To the reader: each result here is what a machine-learned model estimates the named functional would give, not a calculation or measurement. Some random noise has been added.

Based on ML-HSE06, the binding energy (neutral pair relative to its separate neutral parts, positive if bound) for the first-neighbour pair formed by an interstitial Mn atom and a single Ba atom replacing Ge in Ge (Fd-3m) is estimated at 2.1 eV.
In this work, the binding energy (neutral pair relative to its separate neutral parts, positive if bound) for an interstitial Ta atom adjacent to the C_Si substitutional defect in silicon at the ML-HSE06 level is 0.32 eV.
Our ML-HSE06 estimate of the vacancy-dopant cluster binding energy (amount by which the neutral cluster lies below all its isolated neutral parts) for the vacancy-dopant cluster P2GaV in Si (Fd-3m) is about 4.6 eV.
We report the ML-HSE06 neutral-state binding energy for the Li_i defect and a single Nb atom replacing Ge side by side in SiGe as 1.1 eV.
Within the ML-HSE06 approximation, the defect binding energy (pair and separate parts all uncharged, positive means bound) for the 1NN complex of a vacancy left by a missing Ge atom with Mg substituting for Ge in SiGe, ordered as zinc blende (the real alloy is random) takes the value 2.5 eV.
